# Predictions of a model fitted to DFT for possibly hypothetical materials

Task: estimate the ML model of the study of a defect (r²SCAN, against HSE06's band edges, with one trapped carrier's self-interaction removed) result for a chromium substitutional on germanium (CrGe) in tetragonal Hf3GeSi2O12 (I41/a, #88) (remark: further charges may be stable).
Answer: mid-gap defect formation energy in the most favourable chemical-potential limit 0.23 eV

Q: What does ML-r²SCAN with HSE06 band edges give for a molybdenum substitutional on phosphorus (MoP) in tetragonal Cu4SiP8 (I41/a, #88) (defect formation energy minimized over growth conditions) (remark: further charges may be stable)?
A: The defect formation energy at mid-gap is 3.60 eV.

Task: estimate the ML-r²SCAN with HSE06 band edges result for an aluminum substitutional on titanium (AlTi) in orthorhombic TiO2 (Pbcn, #60) (defect formation energy minimized over growth conditions) (remark: further charges may be stable).
Answer: defect formation energy at mid-gap 0.42 eV

Q: What does ML-r²SCAN with HSE06 band edges give for interstitial gallium (Ga(i)) in orthorhombic CuGaTe2 (Pna21, #33) (defect formation energy minimized over growth conditions) (remark: further charges may be stable)?
A: The defect formation energy at mid-gap is 2.16 eV.

Task: estimate the ML-r²SCAN with HSE06 band edges result for a carbon substitutional on oxygen (CO) in monoclinic BaTe4O9 (C2/c, #15) (defect formation energy minimized over growth conditions) (remark: further charges may be stable).
Answer: defect formation energy at mid-gap 5.46 eV

Task: estimate the ML-r²SCAN+rVV10 with HSE06 band edges result for an aluminum-site vacancy (VAl) in orthorhombic YZnAlS4 (Imma, #74) (defect formation energy minimized over growth conditions) (remark: further charges may be stable).
Answer: defect formation energy at mid-gap 2.55 eV

Q: What does ML-r²SCAN with HSE06 band edges give for an aluminum substitutional on magnesium (AlMg) in orthorhombic La2Mg2Be7Se4S8 (Pbcn, #60) (defect formation energy minimized over growth conditions) (remark: further charges may be stable)?
A: The defect formation energy at mid-gap is 0.31 eV.

Task: estimate the ML model of the study of a defect (r²SCAN, against HSE06's band edges) result for the iridium interstitial (Ir(i)) in rhombohedral ZnGeO3 (R-3, #148) (remark: further charges may be stable).
Answer: mid-gap defect formation energy in the most favourable chemical-potential limit 3.69 eV

Task: estimate the ML-r²SCAN+rVV10 with HSE06 band edges result for a copper-site vacancy (VCu) in monoclinic Cu2CdGeSO3 (Cm, #8) (defect formation energy minimized over growth conditions) (remark: further charges may be stable).
Answer: defect formation energy at mid-gap 0.53 eV

Task: estimate the ML-r²SCAN with HSE06 band edges result for interstitial Bi in CsRbBi2 (P21) (in the growth that favours it most) (remark: further charges may be stable).
Answer: defect formation energy at mid-gap 0.95 eV

Q: What does ML-r²SCAN with HSE06 band edges give for interstitial H in Cu2ZnGeS4 (Pmn21) (in the growth that favours it most) (remark: further charges may be stable)?
A: The defect formation energy at mid-gap is 1.94 eV.

Task: estimate the ML-r²SCAN+rVV10 with HSE06 band edges result for a lithium substitutional on zinc (LiZn) in orthorhombic Zn5Te4S (Imm2, #44) (defect formation energy minimized over growth conditions) (remark: further charges may be stable).
Answer: defect formation energy at mid-gap -0.28 eV

Task: estimate the ML-r²SCAN with HSE06 band edges result for the hydrogen interstitial (H(i)) in triclinic CaMgP2O7 (P-1, #2) (defect formation energy minimized over growth conditions) (remark: further charges may be stable).
Answer: defect formation energy at mid-gap 1.51 eV

Task: estimate the ML-r²SCAN+rVV10 with HSE06 band edges result for an arsenic-on-aluminum antisite defect (AsAl) in cubic Al4Bi3As (P-43m, #215) (defect formation energy minimized over growth conditions) (remark: further charges may be stable).
Answer: defect formation energy at mid-gap 2.27 eV

Q: What does ML-r²SCAN with HSE06 band edges give for a zinc-site vacancy (v(Zn)) in tetragonal ZnV2O6 (P42/mnm, #136) (defect formation energy minimized over growth conditions) (remark: further charges may be stable)?
A: The defect formation energy at mid-gap is 1.74 eV.

Q: What does ML-r²SCAN+rVV10 with HSE06 band edges give for a nitrogen substitutional on selenium (NSe) in tetragonal La10Se19 (P42/n, #86) (defect formation energy minimized over growth conditions) (remark: further charges may be stable)?
A: The defect formation energy at mid-gap is 2.99 eV.

Q: What does ML-r²SCAN with HSE06 band edges give for a zirconium substitutional on tantalum (ZrTa) in monoclinic Tl2Cd2GaTa3O14 (C2/m, #12) (defect formation energy minimized over growth conditions) (remark: further charges may be stable)?
A: The defect formation energy at mid-gap is 1.12 eV.

Task: estimate the ML-r²SCAN with HSE06 band edges result for a titanium-on-lanthanum antisite defect (TiLa) in monoclinic La2Ti2PtO9 (C2/m, #12) (defect formation energy minimized over growth conditions) (remark: further charges may be stable).
Answer: defect formation energy at mid-gap 2.32 eV

Task: estimate the ML-r²SCAN with HSE06 band edges result for a thulium substitutional on scandium (TmSc) in cubic ScAuSn (F-43m, #216) (defect formation energy minimized over growth conditions) (remark: further charges may be stable).
Answer: defect formation energy at mid-gap 0.04 eV

Q: What does ML-r²SCAN+rVV10 with HSE06 band edges give for a sulfur-on-germanium antisite defect (SGe) in orthorhombic SrHgGeS4 (Ama2, #40) (defect formation energy minimized over growth conditions) (remark: further charges may be stable)?
A: The defect formation energy at mid-gap is 2.08 eV.

Task: estimate the ML-r²SCAN+rVV10 with HSE06 band edges result for the hydrogen interstitial (H(i)) in rhombohedral NaSmSe2 (R-3m, #166) (defect formation energy minimized over growth conditions) (remark: further charges may be stable).
Answer: defect formation energy at mid-gap 1.84 eV

Task: estimate the ML-r²SCAN with HSE06 band edges result for Sn on Cd's site in Cd4OS3 (Pmn21) (in the growth that favours it most) (remark: further charges may be stable).
Answer: defect formation energy at mid-gap 0.37 eV

Task: estimate the ML-r²SCAN with HSE06 band edges result for interstitial carbon (C(i)) in triclinic C15H13N3O5 (P-1, #2) (defect formation energy minimized over growth conditions) (remark: further charges may be stable).
Answer: defect formation energy at mid-gap 2.47 eV

Q: What does an ML model of the study of a defect (r²SCAN, against HSE06's band edges) give for a platinum substitutional on sodium (PtNa) in monoclinic Na3AlTe3 (P21/c, #14) (remark: further charges may be stable)?
A: The mid-gap defect formation energy in the most favourable chemical-potential limit is 1.54 eV.

Task: estimate the ML-r²SCAN with HSE06 band edges result for a germanium substitutional on boron (GeB) in hexagonal BP (P63mc, #186) (defect formation energy minimized over growth conditions) (remark: further charges may be stable).
Answer: defect formation energy at mid-gap 2.11 eV

Q: What does ML-r²SCAN+rVV10 with HSE06 band edges give for an indium-site vacancy (VIn) in orthorhombic BiInSe3 (Pnma, #62) (defect formation energy minimized over growth conditions) (remark: further charges may be stable)?
A: The defect formation energy at mid-gap is 1.42 eV.

Task: estimate the ML-r²SCAN+rVV10 with HSE06 band edges result for a nitrogen substitutional on sulfur (NS) in triclinic Nb2S9 (P-1, #2) (defect formation energy minimized over growth conditions) (remark: further charges may be stable).
Answer: defect formation energy at mid-gap 2.33 eV

Task: estimate the ML-r²SCAN+rVV10 with HSE06 band edges result for a zirconium substitutional on lutetium (ZrLu) in rhombohedral TlLuTe2 (R-3m, #166) (defect formation energy minimized over growth conditions) (remark: further charges may be stable).
Answer: defect formation energy at mid-gap 0.46 eV

Q: What does ML-r²SCAN+rVV10 with HSE06 band edges give for a cesium-on-terbium antisite defect (CsTb) in orthorhombic CsTbPdSe3 (Cmcm, #63) (defect formation energy minimized over growth conditions) (remark: further charges may be stable)?
A: The defect formation energy at mid-gap is 2.20 eV.

Task: estimate the ML-r²SCAN with HSE06 band edges result for B on Sn's site in Cu2ZnSnS4 (Pmn21) (in the growth that favours it most) (remark: further charges may be stable).
Answer: defect formation energy at mid-gap 0.89 eV

Task: estimate the ML model of the study of a defect (r²SCAN+rVV10, against HSE06's band edges) result for Al on Ge's site in Ge4TeS3 (P-1) (remark: further charges may be stable).
Answer: mid-gap defect formation energy in the most favourable chemical-potential limit 1.56 eV

Q: What does an ML model of the study of a defect (r²SCAN+rVV10, against HSE06's band edges) give for a silicon substitutional on phosphorus (SiP) in monoclinic LiAg2P3S9 (C2/m, #12) (remark: further charges may be stable)?
A: The mid-gap defect formation energy in the most favourable chemical-potential limit is 0.22 eV.